Compound; Symmetry; Functional; Result
orthorhombic CsGaP₂; Cmme; ML-r²SCAN; clamped-ion permittivity ε_∞ computed with the r2SCAN functional 6.50
orthorhombic HgMg₃O₄; Pmn2₁; ML-r²SCAN; optical permittivity ε_opt 3.74